Surrogate-model predictions

β-Ga2O3 in C2/m, monoclinic, C substituting for Ga next to Na substituting for Ga (CGa–NaGa)
functional: estimated HSE
binding energy of the complex (energy cost of separating the pair) for E_F = E_v + E_g/2: 1.54 eV